Properties predicted by machine learning for possibly hypothetical materials (not calculations):

WNi on amorphous ZrO2 by ML-r2SCAN (remark: a learned potential made the glass) → rigid work of separation 2.55 J/m²
amorphous Al2O3–LaRh interface, with 2 interfacial O atoms per nm² by ML-r2SCAN (remark: a learned potential made the glass) → rigid work of separation 2.71 J/m²